ML-r²SCAN and HSE06 predicts that triclinic CdInAlO4 (space group No. 1) has an ε_∞ of 3.54.
ML-DFT-HSE06 predicts that Hf(Se2O5)(SeO4) (space group Cc) has an ε_∞ of 3.05.
ML-DFT-r2SCAN gives YAl(PO4)2 (space group P-3) an ε_∞ of 2.87.
ML-DFT-r2SCAN predicts that rhombohedral LaSbS3 (space group No. 160) has an ε_∞ of 8.9.
ML-DFT-r2SCAN gives monoclinic BiCu2SbS4 (space group No. 8) an ε_∞ of 12.5.
ML-r²SCAN0 gives orthorhombic Sr2LaAlO5 (space group No. 46) an ε_∞ of 3.28.
ML-r²SCAN and HSE06 gives triclinic Ba2SrCu2GeO6 (space group No. 1) an ε_∞ of 3.67.
ML-DFT-HSE06 gives monoclinic ordered AgBSe0.5Te1.5 (space group No. 5) an ε_∞ of 8.9.
ML-DFT-r2SCAN gives trigonal SnBiSbTe3O3 (space group No. 149) an ε_∞ of 13.4.
ML-HSE06+D3 gives SnSi (space group F-43m) an ε_∞ of 13.4.
ML-r²SCAN+U and HSE06 predicts that orthorhombic Ti3Be3AlV2O13 (space group No. 65) has an ε_∞ of 5.19.
ML-DFT-HSE06 gives monoclinic Sr6TeSe5 (space group No. 12) an ε_∞ of 4.77.
ML-r²SCAN and r²SCAN+rVV10 gives triclinic LaHf3InSe9 (space group No. 2) an ε_∞ of 8.2.
ML-r²SCAN and HSE06 gives hexagonal Er3NiAlS7 (space group No. 173) an ε_∞ of 6.26.
ML-DFT-HSE06 gives monoclinic Sr3Ta2S8 (space group No. 10) an ε_∞ of 6.31.
ML-DFT-HSE06 gives Ba2YTaO6 (space group Cm) an ε_∞ of 4.01.
ML-PBEsol+U predicts that monoclinic ordered Mg0.5Zn0.5PbF4 (space group No. 5) has an ε_∞ of 3.02.
ML-DFT-r2SCAN gives monoclinic Tl3ScSb2Se6 (space group No. 12) an ε_∞ of 14.9.
ML-DFT-HSE06 predicts that TlAuHfO5 (space group P1) has an ε_∞ of 5.15.
ML-DFT-HSE06 predicts that rhombohedral Ba4AlVO8 (space group No. 161) has an ε_∞ of 3.38.
ML-HSEsol predicts that orthorhombic BeAl3As3S (space group No. 31) has an ε_∞ of 7.45.
ML-r²SCAN and r²SCAN+rVV10 gives tetragonal ordered Zn0.5Mg0.5Te (space group No. 115) an ε_∞ of 6.24.
ML-DFT-HSE06 predicts that orthorhombic MnGa4Bi4Se13 (space group No. 65) has an ε_∞ of 9.2.
ML-DFT-HSE06 gives trigonal Sr2TiNb2MoO12 (space group No. 143) an ε_∞ of 3.88.